formula, space group, case, method, remark, result
F-43m TiPtGe(100) on P21/c NdCuS2(001), -, -, ML-r2SCAN+rVV10, this method failed a lab check, work of separation per unit area 1.7 J/m2
BaAgPuSe3, Cmcm, -, ML-r2SCAN meta-GGA, -, enthalpy of formation -1.7 eV atom⁻¹
La2CuIO7F, "P-1, no. 2", -, ML-HSE06 hybrid DFT, -, electronic part of the relative permittivity (εel) 3.7
"AgTa0.75Nb0.25O3/BaTiO3 interface, strained to NdGaO3 (001)", -, -, an ML model of a dielectric-dependent hybrid with spin–orbit coupling, this method failed a lab check, conduction band offset (BaTiO3 relative to AgTa0.75Nb0.25O3) 0.0 eV
amorphous Si78Zr18B4 oxide, -, -, ML-r2SCAN+rVV10, a learned potential made the glass, E_form -3.1 eV atom⁻¹
RuPoBr6, "P-31c, no. 163", -, ML-r2SCAN+rVV10, -, enthalpy of formation -0.4 eV atom⁻¹
ML MoSi2N4/HfTe2, -, -, ML-r2SCAN+rVV10 with HSE06 band edges, this method failed a lab check, Schottky barrier Φn 1.2 eV
ML GeS/1T-TaS2, -, -, ML-r2SCAN+rVV10, -, unrelaxed separation energy per unit area 0.3 J/m2
CeAgAsO, P4/nmm, -, ML-r2SCAN meta-GGA, -, rigidity modulus 46 GPa
"Pm-3m Ni3Si(111) deposited on Pnma BaBr2(001), coincidence cell 2", -, -, ML-r2SCAN+rVV10 with HSE06 band edges, this method failed a lab check, Schottky barrier Φn 2.1 eV
La6Bi4Se3O12, P-1, -, ML-r2SCAN meta-GGA, -, rigidity modulus 28 GPa
La4RhPt3 (011) surface, "Pmm2, no. 25", -, ML-RPBE, -, RPBE-calculated nitrogen adsorption energy ΔE_N* -0.3 eV
"NaTaO3/Ba0.5Pb0.5SnO3 interface, strained to SrZr0.5Ti0.5O3 (001)", -, -, an ML model of a dielectric-dependent hybrid with spin–orbit coupling, this method failed a lab check, valence band offset (NaTaO3 relative to Ba0.5Pb0.5SnO3) -0.2 eV
Sc8ZrN9 (105) surface, "I4/mmm, no. 139", -, an ML model of the study of adsorption in HSE06+D4 (starting from r2SCAN's structures), -, energy change on oxygen adsorption using the HSE06 hybrid functional with Grimme's D4 dispersion 0.0 eV
Ni, "P63/mmc, no. 194", dilute Fe dopant, ML-r2SCAN meta-GGA, -, dissolution energy from the elemental solute -0.2 eV
"Al0.1875Ga0.8125As0.4375P0.5625/In0.5625Al0.4375P interface, strained to GaAs (001)", -, -, ML-HSE06 with spin–orbit coupling, this method failed a lab check, conduction band offset (In0.5625Al0.4375P relative to Al0.1875Ga0.8125As0.4375P0.5625) 0.0 eV
Pr(SO4)(OH), "P21/c, no. 14", -, ML-r2SCANh, -, electronic part of the relative permittivity (εel) 2.9
amorphous Si-Ca-Ti-P-O (cation ratio Si:Ca:Ti:P = 80:11:6:3), -, -, ML-r2SCAN+rVV10, a learned potential made the glass, density 2.4 g/cc
Na2Ga2SnS6, "Fdd2, no. 43", -, ML-r2SCAN meta-GGA, -, hole effective mass 2.4 mₑ
La2AgInO6, P21/c, "In and Ag on each other's sites, charge: 0", ML-r2SCAN meta-GGA, -, formation energy of a close antisite pair 0.2 eV
amorphous Ge8Te68S24, -, -, ML-r2SCAN+rVV10, a learned potential made the glass, E 18 GPa
Ga4Cr3Te10 (0001) surface, "R3m, no. 160", -, ML-r2SCAN+rVV10, -, surface energy 0.1 J/m2
Gd(OH)3, "R-3, no. 148", -, ML-HSE06 hybrid DFT, -, estimated electronic band gap 6.4 eV
RbPt2Se3, "R-3m, no. 166", -, ML-r2SCAN meta-GGA, -, "isotopically pure average lattice thermal conductivity at room temperature (r2SCAN, BTE) 2.5 W/(m K)"
ZrGe2 (40-1) surface, "C2/m, no. 12", -, ML-r2SCAN meta-GGA, -, surface energy 1.2 J/m2
"V3W/a-Al2O3, interfacial oxygen 4.5 nm⁻²", -, -, ML-r2SCAN meta-GGA, a learned potential made the glass; this method failed a lab check, eWF 4.2 eV
ScNiIn2 (021) surface, "Cmcm, no. 63", -, ML-r2SCAN+rVV10, -, surface energy 1.4 J/m2
Tl3NpSb2Se6 (11-1) surface, "C2/m, no. 12", -, ML-r2SCAN meta-GGA, -, VBM depth below vacuum 4.4 eV
"amorphous Fe-Ta-Sc-B (22 at.% Ta, 19 at.% Sc and 12 at.% B, balance Fe)", -, -, ML-r2SCAN meta-GGA, a learned potential made the glass, density 8.6 g/cc
Sc8Pt2Al, "C2/m, no. 12", -, ML-r2SCAN meta-GGA, -, Drude plasma frequency 1.7 eV
Ir(001) on Ta2O5(110) (B-type pentoxide structure), -, -, ML-r2SCAN+rVV10 with HSE06 band edges, -, Schottky barrier Φn 2.1 eV
LaCuP2 (100) surface, "P4/nmm, no. 129", -, ML-r2SCAN meta-GGA, -, surface energy 1.1 J/m2